Rough figures, taken from calculations and perturbed at random

approximate HSE06 predicts that F on O's site next to N on O's site in cubic Sc2O3 in Ia-3 has a transition level above valence band (+3/+2) of 1.53 eV.
approximate HSE06 predicts that the complex formed by a Si-on-Ga substitution and a H interstitial defect in InGaZnO4 in P2/m, monoclinic (an ordered alloy) has a binding energy (positive if they attract) (Fermi level at mid-gap) of -0.21 eV.
approximate HSE06 predicts that the complex formed by an Al-on-Zr substitution and a Mg-on-Zr substitution in m-ZrO2 has a binding energy (positive if they attract) (Fermi level at mid-gap) of -0.02 eV.
approximate HSE06 predicts that the complex formed by Ge on a lattice site and Mg on a lattice site in diamond (C) has a binding energy (positive if they attract) (Ge_C(0) + Mg_C(+1) → Ge_C–Mg_C(+1)) of 2 eV.
approximate HSE06 predicts that the complex formed by a F-on-O substitution and a F-on-O substitution in ordered Hf0.5Zr0.5O2 in Pc, monoclinic (an ordered alloy) has a transition level above valence band (+2/-2) of 5.73 eV.
approximate HSE06 predicts that Ga on Mg's site next to Sc on Mg's site in MgO in Fm-3m has a binding energy (positive if they attract) (between neutral defects) of 1.34 eV.
approximate HSE06 gives Si on Al's site next to Y on Al's site in wurtzite AlN in P63mc a binding energy (positive if they attract) (Si_Al(-1) + Y_Al(0) → Si_Al–Y_Al(-1)) of 0.94 eV.
approximate HSE06 gives the complex formed by a S-on-O substitution and an Y-on-Hf substitution in monoclinic HfO2 in P21/c, monoclinic (remark: a level of S_O–Y_Hf may be missing) a binding energy (positive if they attract) (Fermi level at mid-gap) of 0.34 eV.
approximate HSE06 gives the complex formed by a C-on-As substitution and a Zn-on-Ga substitution in CuAu-type In0.5Ga0.5As (an ordered alloy) (remark: at or just beyond a band edge in HSE06) a transition level above valence band (-1/-2) of 0.6 eV.
approximate HSE06 gives Zn on Ga's site next to a vacancy of N in wurtzite GaN in P63mc a binding energy (positive if they attract) (Zn_Ga(-1) + v_N(+3) → Zn_Ga–v_N(+2)) of 2.01 eV.
approximate HSE06 gives C on Al's site next to Ge on Al's site in alpha-Al2O3 in R-3c (remark: C_Al–Ge_Al(-2) has rearranged away from the named sites; the host may rearrange around C_Al–Ge_Al(-2)) a binding energy (positive if they attract) (C_Al(-1) + Ge_Al(-1) → C_Al–Ge_Al(-2)) of 1.61 eV.
approximate HSE06 gives Ga on Si's site next to Ga on Si's site in alpha-quartz SiO2 in P3221 a binding energy (positive if they attract) (Ga_Si(-1) + Ga_Si(-1) → Ga_Si–Ga_Si(-2)) of -1.12 eV.
approximate r2SCAN gives N migration by the vacancy mechanism in SnO2 in P42/mnm (rutile, on O's site, paired with a vacancy of O, charge +1) a migration barrier (along [0 0 1]) of 2.1 eV.
approximate HSE06 gives the complex formed by a Ge-on-Ga substitution and a S-on-O substitution in monoclinic Ga2O3 a binding energy (positive if they attract) (between neutral defects) of -0.06 eV.
approximate HSE06 gives the complex formed by Te on a lattice site and a C interstitial defect in diamond cubic Si in Fd-3m, cubic (remark: the host may rearrange around Te_Si–C_i(+1)) a binding energy (positive if they attract) (Fermi level at mid-gap) of 0.98 eV.
approximate HSE06 predicts that the complex formed by the Ga vacancy and a H interstitial defect in zinc-blende GaAs in F-43m, cubic (remark: v_Ga–H_i can rearrange into a lower defect; v_Ga can rearrange into a lower defect) has a binding energy (positive if they attract) (Fermi level at the conduction band's bottom) of 1.86 eV.
approximate HSE06 gives the complex formed by a B-on-Si substitution and a C-on-N substitution in sinoite (Si2N2O) (remark: B_Si–C_N(+2) has rearranged away from the named sites; the host may rearrange around B_Si–C_N(+2); B_Si–C_N can rearrange into a lower defect) a binding energy (positive if they attract) (B_Si(+1) + C_N(+1) → B_Si–C_N(+2)) of 2.75 eV.
approximate HSE06 gives Mg on In's site next to Sn on In's site in zinc-blende InP in F-43m a binding energy (positive if they attract) (Mg_In(-1) + Sn_In(+1) → Mg_In–Sn_In(0)) of 0.65 eV.
approximate r2SCAN predicts that Pt_{i} migration in cuprite Cu2O (neutral charge state) (remark: The lowest form's or the saddle's largest moves, in the smaller cell and then in HSE06, add up to over 0.8 Å, so HSE06's value is less sure) has a migration barrier (in all three dimensions) of 0.04 eV.
approximate HSE06 predicts that Ga on Zn's site next to Mg on Zn's site in wurtzite ZnO in P63mc has a binding energy (positive if they attract) (between neutral defects) of 0.06 eV.
approximate HSE06 predicts that the complex formed by As on the B site and a H interstitial defect in c-BAs has a transition level above valence band (+1/0) of 1.88 eV.
approximate r2SCAN gives F_{i} migration in bulk 2H-WS2 (1- charge state) (remark: r2SCAN's barrier changed by -0.12 eV from the smaller supercell to the larger, so it may not be converged in the cell's size) a migration barrier (within the (0 0 1) plane) of 1.15 eV.
approximate HSE06 gives the complex formed by an O-on-C substitution and an O-on-C substitution in 3C-SiC in F-43m, cubic a binding energy (positive if they attract) (O_C(+1) + O_C(+1) → O_C–O_C(+2)) of 0.83 eV.
approximate HSE06 gives the complex formed by a La-on-Hf substitution and a P-on-Si substitution in hafnon (HfSiO4) (remark: La_Hf–P_Si(-4) has rearranged away from the named sites; some electrons of La_Hf–P_Si(-4) may be the host's own; La_Hf–P_Si(-4) may not be converged; some electrons of P_Si(-3) may be the host's own) a binding energy (positive if they attract) (La_Hf(-1) + P_Si(-3) → La_Hf–P_Si(-4)) of -0.42 eV.
approximate r2SCAN predicts that vanadium migration by the interstitial mechanism in La2O3 in P-3m1 (hexagonal, charge +2, unpaired electrons: 3) (remark: The lowest form's or the saddle's largest moves, in the smaller cell and then in HSE06, add up to over 0.8 Å, so HSE06's value is less sure) has a migration barrier (within the (0 0 1) plane) of 1.45 eV.
approximate HSE06 gives the complex formed by a F-on-O substitution and a Ge-on-Y substitution in cubic Y2O3 in Ia-3, cubic a transition level above valence band (-1/-2) of 5.6 eV.
approximate r2SCAN predicts that Ge migration by the vacancy mechanism in Al in Fm-3m (fcc, on Al's site, paired with a vacancy of Al) has a migration barrier (in all three dimensions) of 0.64 eV.
approximate r2SCAN predicts that Ag migration by the vacancy mechanism in TaC in Fm-3m (rock-salt, on Ta's site, paired with a vacancy of Ta) (remark: The lowest form has the vacancy as far from the guest as the definition allows, so they may repel, and be kept together only by the definition) has a migration barrier (in all three dimensions) of 4.81 eV.
approximate HSE06 gives the complex formed by a Zn-on-Ga substitution and the Sb vacancy in zinc-blende GaSb (remark: the host may rearrange around Zn_Ga–v_Sb(-2)) a transition level above valence band (0/-2) of 0.67 eV.
approximate HSE06 predicts that an oxygen–titanium divacancy in rutile (TiO2) (remark: sensitive to the host's soft mode) has a binding energy (positive if they attract) (Fermi level at mid-gap) of 0.86 eV.
approximate HSE06 gives the complex formed by an As-on-Te substitution and an As-on-Te substitution in zinc-blende CdTe (remark: a lower state of As_Te–As_Te(+1) may be missing) a transition level above valence band (+2/+1) of 0.02 eV.
approximate HSE06 gives Br migration by the interstitial mechanism in AlAs in F-43m (zinc-blende, charge -1) a migration barrier (in all three dimensions) of 0.5 eV.